Estimated by a model fitted to DFT

According to ML-estimated HSE06, Zn on the Y sublattice in the first coordination shell of one Ga atom in place of a host Y atom in bixbyite Y2O3 has an energy released by the reaction Ga_Y(0) + Zn_Y(-1) → Ga_Y–Zn_Y(-1) of 0.35 eV.
At the ML-estimated HSE06 level, a single Sn atom replacing Al in the first coordination shell of Si on the Al sublattice in sapphire (Al2O3) shows a binding energy with the Fermi level at the valence band's top of -0.4 eV.
At the estimated HSE06 level, B on In's site next to F on O's site in crystalline InGaZnO4, with Ga and Zn ordered in rows shows a binding energy at E_F = mid-gap of 0.62 eV.
According to estimated HSE06, a single Y atom replacing Hf as a nearest neighbour of Sc occupying one Hf site in hafnon, HfSiO4 has a complex binding energy, Sc_Hf(+1) + Y_Hf(0) → Sc_Hf–Y_Hf(+1) of 0.38 eV.
According to estimated HSE06, Ti substituting for Ga beside substitutional Hf on the Ga sublattice in wurtzite GaN has an equilibrium binding energy at the valence band's top of -0.35 eV.
At the surrogate HSE06 level, a H interstitial next to a Na interstitial in zinc-blende InP (F-43m) shows a binding energy of the 0 complex of 0.7 eV.
At the surrogate HSE06 level, interstitial Co next to interstitial Na in silicon shows a binding energy associated with Co_i(0) + Na_i(+1) + e⁻ → Co_i–Na_i(0) of 0.23 eV.
According to surrogate HSE06, a Fe atom occupying a Ti site paired with a Ga_Sr substitution in tetragonal SrTiO3 (I4/mcm) has a complex binding energy, Fe_Ti(+1) + Ga_Sr(+1) + h⁺ → Fe_Ti–Ga_Sr(+3) of 0.14 eV.
At the ML-estimated HSE level, an interstitial vanadium atom complexed with a missing O atom in orthorhombic HfO₂ (Pca2₁) shows a binding energy of the complex for V_O²⁺ + vanadiumᵢ¹⁺ -> (V_O-vanadiumᵢ)³⁺ (positive if bound) of 0.4 eV.
At the ML-HSE06 level, Hf on Si's site next to interstitial Be in α-quartz SiO2 shows a reaction energy gain for Hf_Si(-1) + Be_i(0) → Hf_Si–Be_i(-1) of 0.63 eV.
At the ML-predicted HSE06 level, Hf replacing a Ga atom next to a La_Ga substitution in monoclinic Ga2O3 shows a binding energy (positive if they attract) (between neutral defects) of 0.1 eV.
At the ML-HSE06 level, F occupying one O site as a nearest neighbour of a single W atom replacing Sn in cassiterite (SnO2) shows a binding energy (positive if they attract) (F_O(+1) + W_Sn(+2) → F_O–W_Sn(+3)) of -0.74 eV.
At the ML-estimated HSE06 level, one C atom in an interstitial position next to substitutional Li on the Mg site in MgO (Fm-3m) shows an association energy for Li_Mg(-1) + C_i(0) → Li_Mg–C_i(-1) of 0.64 eV.
According to ML-predicted HSE06, Mn on Zr's site next to interstitial O in HfZrO4 (Pc) (an ordered alloy) has a complex binding energy, Mn_Zr(-2) + O_i(-2) → Mn_Zr–O_i(-4) of -0.14 eV.
According to estimated HSE06, the nearest-neighbour configuration of the Cl_N substitutional defect and substitutional B on the N site in bulk hexagonal BN has a charge-neutral pair binding energy of 3.56 eV.
At the estimated HSE06 level, a nearest-neighbor pair of Sn substituting for Al and a Ni atom occupying an Al site in wurtzite AlN shows a complex binding energy for total charge +1 of 0.02 eV.